Estimates, from a fitted model

For each compound: ML-estimated room-temperature thermal conductivity [W/(m K)]; ML-estimated mean atomic volume [Å^3]; ML-estimated highest optical mode frequency [cm⁻¹]
Ca0.8Mg0.2CO3: 2.50, 11.43, 1490
Cu0.55Ag0.4In0.9Ga0.1Te2: 1.51, 30.7, 191
Ba0.2Sr0.8SnO3: 3.20, 13.29, 758
LaSbP2O: 2.39, 21.3, 584
CsBiTe2: 0.57, 40.3, 124
Pt0.9Ir0.1O2: 26.5, 11.03, 727
ordered Mg2Sn0.75Si0.25: 3.84, 24.6, 254
Ca5NiPb3: 9.1, 28.6, 217
Be0.29Hg0.71Te: 0.89, 29.9, 462
Nb4Si0.5Ge0.5Te4: 1.05, 24.5, 369
KLaSi2O6: 1.93, 14.56, 1054
AgTl2F3: 0.52, 19.14, 287
Nb3CuPd: 21.4, 16.05, 266
Mg2Ge0.37Si0.63: 3.99, 21.4, 282
NaBiTe1.84Ag0.16: 0.52, 31.8, 154
Ba2Ag2O3 (I41/amd, #141): 1.92, 22.3, 604
Sr2Pr2Dy4O11: 1.70, 14.90, 643
Eu3Mn3Zn6As8: 2.13, 21.5, 245
Gd3Co5O12: 5.7, 11.08, 710
Nd0.94Tb0.06B5.87: 62, 10.04, 1230
Ti3FeF14: 1.71, 13.53, 727
KDy(WO4)2: 2.89, 13.19, 930
Sr2YbAs2: 1.65, 29.1, 176
HgTl2Se2: 0.397, 28.8, 185
Tm4In2Si10O29: 3.42, 12.69, 1121
KZnBi: 2.11, 32.1, 171
Ca2SnS3F2: 1.71, 19.46, 430
K2NiW2O8: 2.02, 15.46, 965
Ba(NLi2)2: 2.51, 15.20, 666
EuP4S2: 2.51, 22.1, 523
SmNiSb: 2.80, 21.8, 181
MgS0.2Te0.8: 3.11, 30.4, 324